# Surrogate-model predictions for real and hypothetical materials (not simulated directly)

When orthorhombic Co2NbZr2 in Immm, #71 is calculated with ML-DFT-r2SCAN, the formation enthalpy is -0.13 eV per atom.
When orthorhombic MnNaRbH9 in Pnma, #62 is calculated with ML-DFT-r2SCAN, the formation enthalpy is -0.18 eV per atom.
When orthorhombic Fe2YbSrAs3P in I212121, #24 is calculated with ML-DFT-PBEsol, the formation enthalpy is -0.75 eV per atom.
We ran ML-DFT-r2SCAN on trigonal Rh2TaHfYAc2O12 in P321, #150 and found that its formation enthalpy is -2.95 eV per atom.
We ran ML-r²SCAN+U on triclinic BiNbMnO6 in P-1, #2 and found that its formation enthalpy is -2.18 eV per atom.
When rhombohedral Ca2SeGa3 in R-3m, #166 is calculated with ML-DFT-r2SCAN, the formation enthalpy is -0.91 eV per atom.
We ran ML-r²SCAN+rVV10 on monoclinic HfSc3P4 in P2/c, #13 and found that its formation enthalpy is -1.68 eV per atom.
We ran ML-r²SCAN+rVV10 on tetragonal WRu2O7 in I4/m, #87 and found that its formation enthalpy is -1.53 eV per atom.
When orthorhombic Mn2NiO3 in Immm, #71 is calculated with ML-r²SCAN+U, the formation enthalpy is -1.72 eV per atom.
When tetragonal Zn11Cd16Au4Co18S10 in P-4m2, #115 is calculated with ML-r²SCAN+rVV10, the formation enthalpy is -0.20 eV per atom.
When rhombohedral GaCoLa2O6 in R-3, #148 is calculated with ML-r²SCAN+U, the formation enthalpy is -2.83 eV per atom.
When tetragonal Al2CoFe3 in P4/mmm, #123 is calculated with ML-DFT-r2SCAN, the formation enthalpy is -0.19 eV per atom.
When V4Ag4Sn3Pd5 in I4/m is calculated with ML-DFT-r2SCAN, the formation enthalpy is -0.19 eV per atom.
When monoclinic Sn4PtCo in C2/c, #15 is calculated with ML-DFT-r2SCAN, the formation enthalpy is -0.11 eV per atom.
When monoclinic Mn2KP12 in C2/c, #15 is calculated with ML-DFT-r2SCAN, the formation enthalpy is -0.30 eV per atom.
We ran ML-DFT-r2SCAN on Ta2V3Ga in R-3m and found that its formation enthalpy is -0.18 eV per atom.
We ran ML-r²SCAN+rVV10 on monoclinic PdTa2Te6 in C2/m, #12 and found that its formation enthalpy is -0.38 eV per atom.
When rhombohedral K3O in R-3c, #167 is calculated with ML-DFT-r2SCAN, the formation enthalpy is -0.83 eV per atom.
We ran ML-DFT-r2SCAN on orthorhombic LaY2Ge7Pd7 in Cmmm, #65 and found that its formation enthalpy is -0.75 eV per atom.
When orthorhombic Cs3SiC16 in Immm, #71 is calculated with ML-r²SCAN+rVV10, the formation enthalpy is -0.05 eV per atom.
We ran ML-DFT-r2SCAN on rhombohedral HfBa4S6 in R-3c, #167 and found that its formation enthalpy is -2.31 eV per atom.
When trigonal Ca3P2S8 in P-3m1, #164 is calculated with ML-DFT-r2SCAN, the formation enthalpy is -1.29 eV per atom.
When tetragonal W3Nb2C2 in I4/mmm, #139 is calculated with ML-DFT-r2SCAN, the formation enthalpy is -0.27 eV per atom.
When Pd8GaAl2 in C2/m is calculated with ML-DFT-r2SCAN, the formation enthalpy is -0.62 eV per atom.